Machine-learning estimates for materials that may not exist.

Formula, Space group, Case, Functional, Remark, Result
Li2SrS2, Pnma, S-site vacancy, ML-HSE06, further charges may be stable, acceptor ionization energy (0/−) 4.05 eV
junction between BaSnO3 and Ba0.5Sr0.5Hf0.25Ti0.75O3 (substrate: BaSn0.5Ti0.5O3(001)), -, -, an ML model of a dielectric-dependent hybrid+SOC, this method failed a lab check, valence band offset Ev(first layer) − Ev(second layer) -0.67 eV
MgHf3P4, I4/mmm, (100) surface, an ML model of the study of adsorption in HSE06 (starting from r2SCAN's structures), -, Ead of F using HSE06 -1.46 eV
Fe4In2O9, P-43m, O-site vacancy, ML-HSE06, further charges may be stable, acceptor ionization energy (0/−) 3.09 eV
amorphous B77Mg23 oxide, -, -, ML-r2SCAN with HSE06's shift, a learned potential made the glass; this method failed a lab check, predicted Tauc gap 7.20 eV
Zr2AuPd, Pmc2_1, -, ML-r2SCAN, -, predicted band gap 0.00 eV
OsInGa2, Aem2, at 300 K, ML-r2SCAN+rVV10, -, lattice thermal conductivity without isotope scattering 5.1 W m⁻¹ K⁻¹
TiAlN2(001) [rock salt (100)]/MgS(100) contact, -, -, ML-r2SCAN+rVV10 with HSE06 band edges, this method failed a lab check, Schottky barrier height for electrons 0.29 eV
Cu2CaGeTe2Se2, C2, "S on the Se site, under the most favorable growth conditions for the defect", ML-r2SCAN+rVV10 with HSE06 band edges, further charges may be stable, formation energy (EF = Eg/2) 0.12 eV
Ta14NbV(131) surface, Cmmm, -, ML-r2SCAN, -, surface energy σ 2.58 J/m²
CuPd(110) on InTaO4(−111) (wolframite structure), -, -, ML-r2SCAN+rVV10 with HSE06 band edges, -, Schottky barrier height for electrons 2.33 eV
HfTa2O7, Cc, -, ML-r2SCAN, -, E_f -3.27 eV/atom
La3YN5(001) surface, I4/mcm, -, ML-r2SCAN, -, vacuum work function 2.54 eV
Ca3GeO, Pnma, Sr on Ca's site, "an ML model of the study of a defect (r2SCAN, against HSE06's band edges)", further charges may be stable, E_f(defect) at EF = (EV + EC)/2 for the most favorable chemical potentials 0.15 eV
NaHBrF, Cm, -, ML-r2SCAN+rVV10, -, effective mass of electrons 0.43 m0
AuMnH6, R-3, -, ML-r2SCAN+U, -, B0 32.4 GPa